Estimates, from a fitted model

For each compound: ML-estimated Knoop hardness [GPa]; ML-estimated ΔH_f [eV/atom]; ML-estimated bulk modulus [GPa]
Ti$_{1.17}$Pt$_{0.83}$O$_{4}$: 11.6 -2.16 230
NiH$_{5}$SClO$_{5}$: 1.84 -1.08 33.8
NbO$_{12}$: 1.88 -0.46 11.9
FeO$_{4}$: 1.65 -0.49 11.4
germanium carbide (GeC): 24.4 0.12 198
SrGa$_{2}$SiS$_{6}$ (R3, #146): 5.01 -1.27 45.3
Ta0.44Mn2.56: 7.8 -0.09 138
PrCoO4: 8.0 -2.23 116
Co$_{0.25}$FeGeNi$_{0.75}$: 4.82 -0.22 161
Zn$_{8}$Co$_{5}$: 4.37 -0.13 133
NO$_{5}$Sb$_{2}$ (C2/c, #15): 7.5 -1.24 102
Ce$_{2}$EuZrS$_{6}$: 3.14 -2.26 72
RbMoAu: 1.86 0.08 34.2
Te$_{7}$Ni$_{10}$: 2.76 -0.24 80
silicon monofluoride (SiF): 4.36 -1.78 22.3
Mg$_{13}$Ga$_{6}$Co$_{3}$N$_{4}$: 5.2 -0.44 84
YbP$_{2}$: 6.9 -1.07 82
Nb1.9W0.1TiAlC2: 5.6 -0.72 194
I4/mcm PrPt9Si4: 7.8 -0.84 210
TbSn1.6Ge0.4: 2.39 -0.70 65
Ta$_{0.4}$V$_{0.6}$C: 32.4 -0.63 305
MnAlSi: 7.4 -0.33 136
HfNbPt: 6.4 -0.73 193
SrAl$_{0.89}$Ga$_{0.11}$Ge: 3.38 -0.55 49.7
Rb$_{2}$Y$_{3}$TaF$_{16}$: 2.24 -3.94 36.5
TaTiInTe (Im-3m, #229): 3.47 -0.40 105
Rb0.03Cs0.97Lu2Cu3Se5: 2.32 -1.25 45.4
Pt$_{0.39}$Hf$_{0.61}$: 6.6 -0.93 172
Co$_{2}$Sb$_{2}$Ru: 6.5 -0.16 149
RhFe2: 3.05 -0.11 171
SnZrAl$_{3}$Pd$_{3}$: 6.6 -0.81 128
BiY$_{2}$NbO$_{7}$: 6.0 -3.03 125